Estimated by a model fitted to DFT

At the ML-HSE06 level, a Li–Y defect pair (Li(Hf)–Y(Hf)) in monoclinic HfO2 shows an E_bind for (Li(Hf)-Y(Hf)) (q = -2) formed from Li(Hf) (q = -1) + Y(Hf) (q = -1) (isolated defects minus complex) of 0.31 eV.